Within ML-DD-RSH-CAM, a Mg atom occupying a Sc lattice site in ordered Sc₀.₅Al₀.₅N (Pmc2₁, #26) (remark: further charges may be stable) is found to have an acceptor ionization energy (1-/0) of 0.89 eV.
ordered IrAl₀.₅Ga₀.₅(111) surface (Fm3̄m, #225) was studied in ML-r2SCAN meta-GGA, where its electron work function equals 4.83 eV.